Calculated results with some random noise added

rock-salt MgO, Al_Mg-F_O complex | approximate HSE06 | pair binding energy for a Fermi level at the valence band's top -0.44 eV
hexagonal La2O3 [P-3m1], H interstitial beside Ge on the La site | approximate HSE06 | equilibrium binding energy at the host's own trapped hole's level 0.67 eV
diamond-cubic Ge, complex of carbon in place of one germanium atom and the germanium vacancy | approximate HSE06 | binding energy (positive if they attract) (C_Ge(0) + v_Ge(-3) → C_Ge–v_Ge(-3)) -0.16 eV
monoclinic ZrO2, Cl on O's site next to Ta on Zr's site | approximate HSE06 | binding energy (positive if they attract) (Cl_O(0) + Ta_Zr(0) → Cl_O–Ta_Zr(0)) 0.83 eV
4H-SiC [P63mc], Be on Si's site next to vanadium (V, which isn't a vacancy) on Si's site | approximate HSE06 hybrid DFT | binding energy Eb (energy released on pairing) for (Be_Si–vanadium_Si)^{0} formed from Be_Si^{-1} + vanadium_Si^{+1} 0.56 eV
monoclinic HfO2 [P21/c], one Sr atom in place of a host Hf atom as a nearest neighbour of the Si-on-Hf substitution | approximate HSE06 (remark: the host may rearrange around Si_Hf–Sr_Hf(+1); a lower state of Si_Hf–Sr_Hf(+1) may be missing; the host may rearrange around Si_Hf–Sr_Hf(0)) | thermodynamic +1/0 level above the valence band 0.26 eV
α-quartz SiO2, 1NN complex of the O vacancy with the O monovacancy | approximate HSE06 (remark: v_O–v_O(+2) may not be converged) | +2/0 charge-state transition energy above the VBM 2.5 eV
HfZrO4, diffusing Zn interstitials in charge state 0, ordered ferroelectric | approximate r2SCAN | diffusion barrier (along [1 0 0]) 1.04 eV
tetragonal rutile SnO2, gallium substituting for tin paired with niobium on the tin site | approximate HSE06 | E(+1/0) − E_VBM 0.91 eV
β-Si3N4, O atom at an interstitial site | approximate HSE06 | +1/0 charge-state transition energy above the VBM 0.26 eV
sapphire (Al2O3), Ca substituting for Al paired with a N_O substitution | approximate HSE06 (remark: the host may rearrange around Ca_Al–N_O(+2)) | binding energy of the pair in charge state +2 3.37 eV
h-BN, one N atom in place of a host B atom and a vacant B site side by side | approximate HSE06 (remark: v_B can rearrange into a lower defect) | binding energy of the complex formed via N_B(0) + v_B(-1) → N_B–v_B(-1) 1.63 eV
wurtzite GaN [P63mc], single Li atom replacing Ga adjacent to C at a site normally held by Ga | approximate HSE06 (remark: the host may rearrange around C_Ga–Li_Ga(+2)) | pair binding energy for a Fermi level at the valence band's top 1.37 eV
wurtzite AlN [P63mc], Ge at a site normally held by Al next to a vacant N site | approximate HSE06 | energy of the +3/+2 transition above the valence band top 0.05 eV
silicon, Sn on Si's site next to interstitial Cl | approximate HSE06 (remark: Sn_Si–Cl_i(+1) is lower with its parts further apart) | Fermi-level-dependent binding energy at mid-gap -0.52 eV
wurtzite ZnO [P63mc], Si on the Zn sublattice in the first coordination shell of a vacancy left by a missing Zn atom | approximate HSE06 | binding energy of the complex formed via Si_Zn(+2) + v_Zn(0) → Si_Zn–v_Zn(+2) 0.73 eV
zinc-blende GaP, Te_P-V_Ga pair | approximate HSE06 | transition level for -1/-2 relative to the VBM 0.81 eV
beta-Ga2O3, Ge on Ga's site next to Hf on Ga's site | approximate HSE06 (remark: at or just beyond a band edge in HSE06) | transition level above valence band (+2/0) 3.84 eV
CaF2, +3 state of interstitially diffusing Cr, fluorite-type, unpaired electrons: 3 | approximate HSE06 | migration barrier (in all three dimensions) 2.04 eV
rutile TiO2, Sr_Ti + V_Ti complex with charge -6 | approximate r2SCAN (remark: The guest and the vacancy have formal charges of one sign, so they may repel, and be kept together only by the definition) | diffusion barrier (in all three dimensions) 2.34 eV
hafnon (HfSiO4), F_O substitution paired with substitutional titanium on the hafnium sublattice | approximate HSE06 | complex binding energy, F_O(0) + Ti_Hf(-1) → F_O–Ti_Hf(-1) 0.62 eV
rhombohedral LaAlO3 [R-3c], Mg_Al-V_La pair | approximate HSE06 (remark: the host may rearrange around Mg_Al–v_La(+1); a lower state of Mg_Al–v_La(+1) may be missing) | binding energy (positive if they attract) (Mg_Al(0) + v_La(+1) → Mg_Al–v_La(+1)) 1.97 eV
cubic Y2O3 [Ia-3], Hf_Y-O_i pair | approximate HSE06 | transition level above valence band (-1/-2) 5.74 eV
WSe2, Sb(i)(0), bulk 2H, unpaired electrons: 1 | approximate r2SCAN (remark: r2SCAN's barrier changed by -0.13 eV from the smaller supercell to the larger, so it may not be converged in the cell's size) | hopping barrier for long-range diffusion (within the (0 0 1) plane) 0.17 eV